Within ML-DFT-r2SCAN, FeIr/a-HfSiO₄ (remark: a learned potential made the glass; this method failed a lab check) is found to have an EWF of 4.84 eV. Within ML-DFT-r2SCAN, V₃Zr/a-SiO₂ (remark: a learned potential made the glass; this method failed a lab check) is found to have an EWF of 3.67 eV.